Estimated by a model fitted to DFT

Compound & Method & Remark & Result \\
\hline
film of cubic MgAu(110) on trigonal Tm$_{2}$O$_{2}$S(0001) & ML-r2SCAN+rVV10 & this method failed a lab check: work of separation & separation work 1.34 J m⁻² \\
Re(0001)/TaSi$_{2}$(0001) (C40 type) interface & ML-r2SCAN+rVV10 & this method has passed no lab check, and failed one on pairs that react & ideal work of separation (W$_{sep}$) 4.68 J m⁻² \\
Ag(111)/SrVO$_{3}$(110) (cubic perovskite type) interface & ML-r2SCAN+rVV10 & this method has passed no lab check, and failed one on pairs that react & ideal work of separation (W$_{sep}$) 0.78 J m⁻² \\
Y(0001) on Mo5Si3(101) (W5Si3 structure) & ML-r2SCAN+rVV10 & this method has passed no lab check, and failed one on pairs that react & ideal work of separation (W$_{sep}$) 3.55 J m⁻² \\
I4/mmm In(101) on P3121 BaZnO2(01-12) & ML-r2SCAN+rVV10 & this method failed a lab check: work of separation & separation work 0.88 J m⁻² \\
film of orthorhombic ZrSi$_{2}$(021) on orthorhombic Gd$_{3}$GaO$_{6}$(110) & ML-r2SCAN+rVV10 & this method failed a lab check: work of separation & separation work 0.97 J m⁻² \\
film of hexagonal Ti(0001) on tetragonal Ta$_{5}$Si$_{3}$(110) & ML-r2SCAN+rVV10 & - & separation work 5.09 J m⁻² \\
film of orthorhombic IrSi(101) on tetragonal BaNb$_{4}$O$_{6}$(100) & ML-r2SCAN+rVV10 & - & separation work 2.71 J m⁻² \\
film of cubic Na(100) on tetragonal TaP(001) & ML-r2SCAN+rVV10 & - & separation work 1.41 J m⁻² \\
R-3m YOF(01-12) on F-43m CdTe(110) & ML-r2SCAN+rVV10 & - & separation work 0.4 J m⁻² \\
film of tetragonal Ti$_{4}$O$_{5}$(101) on rhombohedral RbLaSe$_{2}$(0001) & ML-r2SCAN+rVV10 & this method failed a lab check: work of separation & separation work 0.25 J m⁻² \\
film of monoclinic NbAs$_{2}$(10$\bar{1}$) on cubic BAs(111)A & ML-r2SCAN+rVV10 & this method failed a lab check: work of separation & separation work 1.47 J m⁻² \\
film of cubic Al(100) on orthorhombic Y$_{3}$Ge$_{5}$(010) & ML-r2SCAN+rVV10 & - & separation work 1.67 J m⁻² \\
film of cubic TmIn$_{3}$(100) on orthorhombic VB(010) & ML-r2SCAN+rVV10 & - & separation work 3.24 J m⁻² \\
film of TaN(11$\bar{2}$0) [P$\bar{6}$2m] on hexagonal MoP(10$\bar{1}$0) & ML-r2SCAN+rVV10 & - & separation work 1.33 J m⁻² \\
Pm-3m CoAl(100) on P-3m1 AgScSe2(0001) & ML-r2SCAN+rVV10 & this method failed a lab check: work of separation & separation work 2.07 J m⁻² \\
film of cubic Nb$_{3}$Au(110) on hexagonal VP(10$\bar{1}$0) & ML-r2SCAN+rVV10 & - & separation work 3.75 J m⁻² \\
film of tetragonal KrF$_{2}$(112) on hexagonal MoSe$_{2}$(0001) & ML-r2SCAN+rVV10 & - & separation work 0.26 J m⁻² \\
film of cubic VRh$_{3}$(110) on TaN(10$\bar{1}$1) [P$\bar{6}$2m] & ML-r2SCAN+rVV10 & - & separation work 3.95 J m⁻² \\
film of tetragonal NbPd$_{3}$(112) on cubic SrN$_{2}$O$_{6}$(111) & ML-r2SCAN+rVV10 & this method failed a lab check: work of separation & separation work 0.69 J m⁻² \\
film of cubic Th(100) on orthorhombic Ti$_{2}$Se(100) & ML-r2SCAN+rVV10 & - & separation work 2.61 J m⁻² \\
film of cubic BaZrO$_{3}$(100) on orthorhombic LaAsTe(101) & ML-r2SCAN+rVV10 & - & separation work 1.11 J m⁻² \\
Ru(0001)/B-terminated Ta$_{2}$B(001) (CuAl2 type) interface & ML-r2SCAN+rVV10 & this method has passed no lab check, and failed one on pairs that react & ideal work of separation (W$_{sep}$) 5.47 J m⁻² \\
P2/c ZnWO4(111) on I41/amd ThSiO4(110) & ML-r2SCAN+rVV10 & - & separation work 0.72 J m⁻² \\